Output of a DFT surrogate for real and hypothetical materials.

Ge1 Mg2 N4 Sn1 (Pc) by ML-r2SCAN → high-frequency dielectric constant ε∞ (r2SCAN) 5.0